Values estimated by a neural network (not first-principles results)

According to ML-r2SCAN, Cr7Fe7AgPdN4 (P4mm) (remark: without LO-TO splitting) has a maximum zone-center phonon frequency (no LO-TO splitting) of 667 cm-1.